Properties predicted by machine learning:

Calculations on FeF$_2$(110) surface (space group P4$_2$/mnm) (from the bulk band edges) with ML-HSE yield an ionization potential of 6.04 eV. With ML-r²SCAN with HSE06's shift, we obtain for 67.5ZrO$_2$-32.5Sc$_2$O$_3$ glass (mol%) (remark: a learned potential made the glass; this method failed a lab check) a predicted Tauc gap of 5.18 eV.